Surrogate-model predictions

diamond (C), substitutional Se on the C site as a nearest neighbour of one Ge atom in place of a host C atom | ML-HSE06 (remark: shallow levels aren't counted) | ε(+2/+1) above the valence band maximum: 2.4 eV
rutile GeO2, silicon replacing an oxygen atom paired with an extra, interstitial chlorine atom | ML-estimated HSE06 | binding energy (positive if they attract) (Si_O(-1) + Cl_i(+1) → Si_O–Cl_i(0)): 1.64 eV